Estimates from a network trained on simulations for possibly hypothetical materials (not simulated directly)

Ba$_2$In$_2$Ga$_3$ (C2/m) / ML-r2SCAN / sunlight absorbed by an opaque piece: 43 %
Sr2CoPtN2 (Pmmm) / ML-r2SCAN / net moment: 0.00 μB per atom